Learned estimates of DFT results for materials that may not exist.

We ran an ML model of a dielectric-dependent hybrid+SOC on La0.5Y0.5ScO3/PbTi0.25Ge0.75O3 on AgNbO3(001) (remark: this method failed a lab check) and found that its E_v(La₀.₅Y₀.₅ScO₃) - E_v(PbTi₀.₂₅Ge₀.₇₅O₃) is -0.93 eV.
We ran an ML model of a dielectric-dependent hybrid+SOC on a Sr₀.₅Ba₀.₅HfO₃/KTaO₃ heterostructure, coherently strained to (001)-oriented PbSnO₃ (remark: this method failed a lab check) and found that its E_v(Ba₀.₅Sr₀.₅HfO₃) - E_v(KTaO₃) is -0.40 eV.
When PbTiO3/LaScO3 on YScO3(001) is calculated with an ML model of a dielectric-dependent hybrid+SOC (remark: this method failed a lab check), the E_v(PbTiO₃) - E_v(LaScO₃) is 1.07 eV.
When a SrSn₀.₇₅Zr₀.₂₅O₃/BaTiO₃ heterostructure, coherently strained to (001)-oriented LaGa₀.₂₅Sc₀.₇₅O₃ is calculated with an ML model of a dielectric-dependent hybrid+SOC (remark: this method failed a lab check), the E_v(SrZr₀.₂₅Sn₀.₇₅O₃) - E_v(BaTiO₃) is -0.98 eV.